Estimated by a model fitted to DFT

At the ML-r2SCAN+rVV10 level, Fm-3m Al(100) on P4/nmm LaOCl(001) (remark: this method failed a lab check: work of separation) shows an interfacial work of separation of 0.3 J/m^2.

According to ML-r2SCAN+rVV10, TaN(10-10) (P-6m2) deposited on zinc-blende BeTe(100) (remark: this method failed a lab check: work of separation) has an interfacial work of separation of 1.3 J/m^2.